Estimates for ideal, clean interfaces

Within ML-estimated r2SCAN+rVV10, AgBr(100) on top of La2O2Te(102) is found to have a separation work of 0.73 J/m².
Cu(001) on Ti-ended Ti3AlC2(0001) (312 MAX structure) was studied in ML-estimated r2SCAN+rVV10 (remark: this method has passed no lab check, and failed one on pairs that react), where its ideal work of separation (W_sep) equals 4.26 J/m².
Within ML-estimated r2SCAN+rVV10, SiTe2(0001) on top of TiRe(111) is found to have a separation work of 2.89 J/m².
Pd4Se(110) on top of Ir(110) was studied in ML-estimated r2SCAN+rVV10, where its separation work equals 4.65 J/m².